formula; space group; functional; result
ScP₄Au₃; I4/mmm, tetragonal; ML-DFT-r2SCAN; C11 165 GPa
RuNiBa₂Te₆; P2₁/m, monoclinic; ML-DFT-r2SCAN; largest site-resolved magnetic moment 0.71 μB
AgCu₂In₃As₂S₃; P2₁/c, monoclinic; ML-r2SCAN+rVV10; transverse contraction ratio 0.346
Al₁₂TiMgSr₂; Cm, monoclinic; ML-DFT-r2SCAN; real part of the dielectric constant at a wavelength of 633 nm -6.4